Surrogate-model predictions:

* MgMn2(PO4)2 (space group P1), neutral O vacancy, O-rich: ML-r2SCAN+U E_f 4.50 eV
* orthorhombic MgTiNbN4 (space group Amm2, no. 38), neutral Vac_{N} center, N-rich: ML-r²SCAN E_f -0.78 eV
* monoclinic SnCl2·2H2O (space group P2_1/c, no. 14), neutral Vac_{Cl} center, Cl-rich: ML-r²SCAN E_f 3.55 eV
* tetragonal MoO3 (space group P4/ncc, no. 130), neutral Vac_{Mo} center, Mo-rich: ML-r²SCAN E_f 11.83 eV
* ZrNb3O6 (space group R-3), neutral Nb vacancy, Nb-rich: ML-r²SCAN E_f 4.32 eV
* monoclinic Dy6Bi5Te (space group C2/m, no. 12), neutral Vac_{Te} center, Te-rich: ML-r2SCAN+rVV10 E_f 4.60 eV
* orthorhombic V3AsN (space group Cmcm, no. 63), neutral Va_{V} center, V-rich: ML-r²SCAN E_f 1.19 eV
* hexagonal LaNiPt4 (space group P6/mmm, no. 191), neutral Vac_{Pt} center, Pt-rich: ML-r²SCAN E_f 1.24 eV
* monoclinic Nb3Sb3O13 (space group Cm, no. 8), neutral Vac_{O} center, O-rich: ML-r²SCAN E_f 2.74 eV
* orthorhombic La4Pd3Ga (space group Amm2, no. 38), neutral Vac_{La} center, La-rich: ML-r²SCAN E_f 2.23 eV
* orthorhombic Mg3W2O10 (space group Pnnm, no. 58), neutral Vac_{Mg} center, Mg-rich: ML-r²SCAN E_f 9.08 eV
* orthorhombic Y3AgC (space group Imma, no. 74), neutral Vac_{C} center, C-rich: ML-r²SCAN E_f 1.27 eV